Machine-learning estimates, not calculations

Calculations on Na_i-P_O in bixbyite indium(III) oxide with ML-predicted HSE yield an Eb (P_O (q = +1) + Na_i (q = +1) -> (P_O–Na_i) (q = +2), energy cost of separating the pair) of -0.09 eV.
With surrogate HSE, we obtain for N_O-Hf_Cu in copper(I) oxide (Cu2O) (Pn-3m, cubic) an Eb (neutral pair from neutral constituents, energy cost of separating the pair) of 2.05 eV.
With surrogate r²SCAN, we obtain for N migration by the interstitial mechanism in CdTe (F-43m) (zinc-blende, charge -1) a migration barrier of 0.9 eV.
Calculations on Na_i-Lu_Si in diamond cubic silicon (Fd-3m, cubic) with ML-predicted HSE (remark: shallow levels aren't counted) yield a (+1/0) defect level above the top of the valence band of 0.16 eV.
With ML-estimated HSE, we obtain for Mo on Ga's site next to Ti on Ga's site in beta-Ga2O3 (C2/m) an Eb (Mo_Ga (q = 0) + Ti_Ga (q = +1) -> (Mo_Ga–Ti_Ga) (q = +1), energy cost of separating the pair) of 0.06 eV.
With estimated HSE, we obtain for F on O's site next to Zn on Sn's site in α-SnO (P4/nmm) an Eb (neutral pair from neutral constituents, energy cost of separating the pair) of 0.66 eV.
Calculations on Cu_Mo-Cl_S in 2H-molybdenum disulphide with ML-predicted HSE (remark: shallow levels aren't counted) yield a (0/-1) defect level above the top of the valence band of 0.32 eV.
Calculations on Sn on Hf's site next to Sn on Si's site in HfSiO4 (I41/amd) with ML-estimated HSE yield an Eb (EF at the VBM, energy cost of separating the pair) of 0.08 eV.
Calculations on Hf_Ga-Be_Ga in wurtzite gallium nitride (P63mc, hexagonal) with ML-HSE yield an Eb (EF at the VBM, energy cost of separating the pair) of 0.19 eV.
Calculations on S_O-Nb_Sn in rutile tin dioxide (P42/mnm, tetragonal) with ML-estimated HSE yield an Eb (Nb_Sn (q = +1) + S_O (q = +6) -> (Nb_Sn–S_O) (q = +7), energy cost of separating the pair) of -0.91 eV.
With estimated r²SCAN, we obtain for interstitial carbon diffusion in α-quartz germania (q = +4) a migration barrier of 1.42 eV.
With surrogate HSE, we obtain for Ti_Hf-Re_Hf in ferroelectric orthorhombic hafnia (remark: shallow levels aren't counted) a (-6/-7) defect level below the bottom of the conduction band of 0.09 eV.
With ML-estimated HSE, we obtain for B on C's site next to interstitial Fe in 4H-SiC (P63mc) an Eb (B_C (q = -1) + Fe_i (q = 0) -> (B_C–Fe_i) (q = -1), energy cost of separating the pair) of 0.32 eV.
Calculations on P_O-La_Zr in m-zirconium dioxide with surrogate HSE yield an Eb (neutral pair from neutral constituents, energy cost of separating the pair) of 2.66 eV.
Calculations on interstitial vanadium diffusion in bulk 2H-tungsten diselenide (q = 0) with estimated HSE yield a migration barrier of 1.35 eV.
Calculations on O_Si-Br_O in alpha-quartz silica with ML-estimated HSE yield an Eb (Br_O (q = +1) + O_Si (q = +2) -> (Br_O–O_Si) (q = +3), energy cost of separating the pair) of 0.46 eV.
With ML-HSE, we obtain for Mn_i-Cl_N in hexagonal boron nitride (remark: shallow levels aren't counted) a (0/-1) defect level above the top of the valence band of 4.69 eV.
With surrogate r²SCAN, we obtain for interstitial silver diffusion in rock-salt magnesium oxide (q = 0) a migration barrier of 0.64 eV.
Calculations on K_i-O_Zn in zincite (zinc oxide) with estimated HSE (remark: shallow levels aren't counted) yield a (+2/+1) defect level above the top of the valence band of 0.68 eV.
With surrogate r²SCAN, we obtain for the titanium–vacancy pair moving on the silicon sublattice in fluorite-type cobalt disilicide a migration barrier of 1.96 eV.
Calculations on Te_N-Sn_Si in beta-silicon nitride (P63/m, hexagonal) with surrogate HSE yield an Eb (Sn_Si (q = 0) + Te_N (q = +1) -> (Sn_Si–Te_N) (q = +1), energy cost of separating the pair) of 0.02 eV.
With surrogate r²SCAN, we obtain for interstitial iron diffusion in ordered zinc-blende InGaAs2 (q = 0) a migration barrier of 0.41 eV.
With ML-HSE, we obtain for K on Ga's site next to Y on Ga's site in zinc-blende GaP (F-43m) an Eb (K_Ga (q = 0) + Y_Ga (q = 0) -> (K_Ga–Y_Ga) (q = 0), energy cost of separating the pair) of 0.2 eV.
Calculations on N_i-S_O in corundum (aluminum oxide) with surrogate HSE (remark: shallow levels aren't counted) yield a (+3/+2) defect level above the top of the valence band of 1.38 eV.